Output of a DFT surrogate for possibly hypothetical materials.

Within ML-r2SCAN meta-GGA, KAlH₅As₃O₁₂ (P-1) is found to have an estimated VBM–CBM gap of 4.60 eV.

Ba₂HgMoO₆ (I4/m) was studied in ML-r2SCAN meta-GGA, where its estimated VBM–CBM gap equals 1.97 eV.

Within ML-r2SCAN meta-GGA, Ba2Ru2Zn4P5 (I4/mmm) is found to have an estimated VBM–CBM gap of 0.00 eV.

Within ML-DFT (PBEsol), Pr8As4S3 (C2/m) (remark: 4f levels left out) is found to have an estimated VBM–CBM gap of 0.00 eV.

Within ML-r2SCAN meta-GGA, YCuSn (F-43m) is found to have an estimated VBM–CBM gap of 0.00 eV.

Cd₂SF₂ (I4/mmm) was studied in ML-r2SCAN meta-GGA, where its estimated VBM–CBM gap equals 1.46 eV.

Within ML-r2SCAN meta-GGA, Ba₅Bi₆O₁₈ (P321) is found to have an estimated VBM–CBM gap of 0.00 eV.

SeTe₃ (P-1) was studied in ML-r²SCAN+rVV10, where its estimated VBM–CBM gap equals 0.15 eV.

Ba₂CuO₂F (R-3m) was studied in ML-rev-vdW-DF2, where its estimated VBM–CBM gap equals 2.21 eV.

Within ML-r2SCAN meta-GGA, CoOs₂Pt₃Ga₄ (I4/mcm) is found to have an estimated VBM–CBM gap of 0.00 eV.

Within ML-r²SCAN+rVV10, Sb₂TeS₄ (I4/m) is found to have an estimated VBM–CBM gap of 1.13 eV.

Ta₂AgP (P31m) was studied in ML-r2SCAN meta-GGA, where its estimated VBM–CBM gap equals 0.00 eV.